Machine-learning estimates, not calculations

{"compound": "Pm-3m TiIr3(100) on R-3m RbErS2(10-11)", "method": "ML-predicted r²SCAN+rVV10", "remark": "this method failed a lab check: work of separation", "work of separation [J/m²]": 1.5}
{"compound": "Pbam Ru5Si3(010) on P63/mmc Tm(0001)", "method": "ML-predicted r²SCAN+rVV10", "work of separation [J/m²]": 4.2}
{"compound": "orthorhombic V3B4(001)/orthorhombic CuSe2(101)", "method": "ML-predicted r²SCAN+rVV10", "work of separation [J/m²]": 3.9}
{"compound": "tetragonal Ta2Si(112)/orthorhombic TaNi3(001)", "method": "ML-predicted r²SCAN+rVV10", "work of separation [J/m²]": 5}